- In0.25Ga0.75Sb/In0.9375Ga0.0625As interface, coherently strained to (001)-oriented InAs: ML-HSE06+SOC (remark: this method failed a lab check) valence-band edge of In0.25Ga0.75Sb above that of In0.9375Ga0.0625As 0.69 eV